Estimates for ideal, clean interfaces

Crystal & Theory & Separation work [J/m²] \\
\hline
fcc Au(111)/tetragonal ZrS(001) interface & ML-r²SCAN+rVV10 & 1 \\
B2 HoRh(110)/hexagonal Ru(0001) interface & ML-r²SCAN+rVV10 & 3.8 \\
hexagonal ScB$_2$(0001)/CrB-type TaB(111) interface & ML-r²SCAN+rVV10 & 5.7 \\
Pnma Co2Si(100) on P63/mmc Ti3Al(10-10) & ML-r²SCAN+rVV10 & 5.3 \\